- amorphous Hf-doped B2O3 (12 cation % Hf): ML-r2SCAN+rVV10 (remark: a learned potential made the glass) modulus of elasticity 42.7 GPa
- a-Si32.7B1.7O61N4.6: ML-r2SCAN+rVV10 (remark: a learned potential made the glass) modulus of elasticity 75 GPa
- amorphous Si38As24S30Se8: ML-r2SCAN+rVV10 (remark: a learned potential made the glass) modulus of elasticity 28.9 GPa
- amorphous germanium-arsenic-sulfur (36 at.% Ge, 27 at.% As and 37 at.% S): ML-r2SCAN+rVV10 (remark: a learned potential made the glass) modulus of elasticity 33.7 GPa
- amorphous Al41B24Ta22Si13 oxide: ML-r2SCAN+rVV10 (remark: a learned potential made the glass) modulus of elasticity 84 GPa
- a-Si-Na-B-O (cation ratio Si:Na:B = 51:38:11): ML-r2SCAN+rVV10 (remark: a learned potential made the glass) modulus of elasticity 45.8 GPa
- a-Ge-Si-Nb-O (cation ratio Ge:Si:Nb = 55:33:12): ML-r2SCAN+rVV10 (remark: a learned potential made the glass) modulus of elasticity 50.2 GPa
- amorphous molybdenum-hydrogen (65 at.% Mo and 35 at.% H, 2.136 g/cc): ML-r2SCAN+rVV10 (remark: a learned potential made the glass) modulus of elasticity 191 GPa
- amorphous germanium-antimony-selenium (5 at.% Ge, 24 at.% Sb and 71 at.% Se): ML-r2SCAN+rVV10 (remark: a learned potential made the glass) modulus of elasticity 17.7 GPa
- amorphous Si84Zr10Ir6 oxide: ML-r2SCAN+rVV10 (remark: a learned potential made the glass) modulus of elasticity 67 GPa
- amorphous Al31Se69: ML-r2SCAN+rVV10 (remark: a learned potential made the glass) modulus of elasticity 26.3 GPa
- nickel-tungsten-boron metallic glass (54 at.% Ni, 19 at.% W and 27 at.% B): ML-DFT (r2SCAN) (remark: a learned potential made the glass; the modulus is about 15% above a fully relaxed glass's) modulus of elasticity 185 GPa